Output of a DFT surrogate for known or invented materials (not simulated directly):

ML-r2SCAN+rVV10 on a learned potential's paths predicts that Te migration by the vacancy mechanism in Bi4Te5 (space group P-3m1) (path: the easiest) has a migration barrier of 1.2 eV.
ML-HSE06 on a learned potential's paths gives N hopping between interstitial positions in GdO4N (space group Aem2) (ion charge: 1, path: the easiest) a migration barrier of 0.9 eV.
ML-r2SCAN+U on a learned potential's paths predicts that Mg hopping between interstitial positions in MgNi2GaP3O12 (space group Imma) (ion charge: 2, path: the easiest) has a migration barrier of 0.7 eV.
ML-HSE06 on a learned potential's paths predicts that migration of the Cd vacancy in Ti2Cd3O7 (space group I4/mmm) (ion charge: 2, path: the easiest) has a migration barrier of 1.0 eV.
ML-r2SCAN on a learned potential's paths gives Bi hopping between interstitial positions in Bi2La (space group P6_3/mmc) (path: the easiest) a migration barrier of 0.2 eV.
ML-r2SCAN on a learned potential's paths gives Zn hopping between interstitial positions in α-Al2ZnS4 (ion charge: 2, path: the easiest) a migration barrier of 0.6 eV.
ML-HSE06 on a learned potential's paths gives Be migration by the vacancy mechanism in CaBe2Al2N4 (space group P-3m1) (charge: 3, path: the easiest) a migration barrier of 1.7 eV.
ML-r2SCAN+U on a learned potential's paths gives migration of the S vacancy in AgMoS2O8 (space group C2/m) (ion charge: 1, path: the easiest) a migration barrier of 2.0 eV.
ML-HSE06 on a learned potential's paths predicts that Sr migration by the vacancy mechanism in Sr2Ac4NbInO12 (space group Fm-3m) (charge: 2, path: the easiest) has a migration barrier of 1.8 eV.
ML-r2SCAN on a learned potential's paths predicts that migration of the O vacancy in ordered In1.75Ga0.25O3 (space group C2/c) (ion charge: -2, path: the easiest) has a migration barrier of 1.0 eV.
ML-r2SCAN on a learned potential's paths gives Zn migration by the vacancy mechanism in BaZnO2 (space group Pnma) (charge: 2, path: the easiest) a migration barrier of 1.7 eV.
ML-HSE06 on a learned potential's paths predicts that migration of the N vacancy in C11H17NO4 (space group Cc) (ion charge: 2, path: the easiest) has a migration barrier of 1.3 eV.
ML-r2SCAN on a learned potential's paths predicts that Ga migration by the vacancy mechanism in Zr5Al8Ga8Fe5 (space group P-4n2) (path: the easiest) has a migration barrier of 0.7 eV.
ML-r2SCAN on a learned potential's paths gives Fe migration by the interstitial mechanism in Fe3Pb (space group Pm-3m) (path: the easiest) a migration barrier of 0.5 eV.
ML-r2SCAN on a learned potential's paths gives Al hopping between interstitial positions in Al3Mn (space group Pm-3m) (path: the easiest) a migration barrier of 0.4 eV.
ML-r2SCAN on a learned potential's paths gives migration of the O vacancy in NaCl-type RaO (ion charge: -2, path: the easiest) a migration barrier of 0.8 eV.
ML-HSE06 on a learned potential's paths gives O hopping between interstitial positions in NiCaO2 (space group Cmcm) (ion charge: -2, path: the easiest) a migration barrier of 1.3 eV.
ML-HSE06 on a learned potential's paths gives Mn hopping between interstitial positions in GaMnO2 (space group P1) (ion charge: 1, path: the easiest) a migration barrier of 0.9 eV.
ML-HSE06 on a learned potential's paths predicts that P migration by the interstitial mechanism in SrCuInP2 (space group C2/m) (path: the easiest) has a migration barrier of 0.7 eV.
ML-r2SCAN+rVV10 on a learned potential's paths gives Zn hopping between interstitial positions in ZnSe (space group F-43m) (ion charge: 2, path: the easiest) a migration barrier of 0.5 eV.
ML-HSE06 on a learned potential's paths predicts that F migration by the vacancy mechanism in K2AlHF4 (space group P4/mmm) (charge: -1, path: the easiest) has a migration barrier of 0.4 eV.
ML-r2SCAN on a learned potential's paths gives Ru migration by the vacancy mechanism in Sr2YbRuO6 (space group P21/c) (charge: 3, path: the easiest) a migration barrier of 3.0 eV.
ML-r2SCAN+U on a learned potential's paths predicts that O migration by the interstitial mechanism in CoPdO2 (space group R-3m) (path: the easiest) has a migration barrier of 1.3 eV.
ML-r2SCAN on a learned potential's paths gives Fe hopping between interstitial positions in Al6Fe14Te4Pt3 (space group P4/mmm) (path: the easiest) a migration barrier of 0.8 eV.